Estimates for ideal, clean interfaces

| compound | method | work of separation [J m-2] |
|---|---|---|
| Mo(110) deposited on LuIr₂(100) | ML-estimated r2SCAN+rVV10 | 4.72 |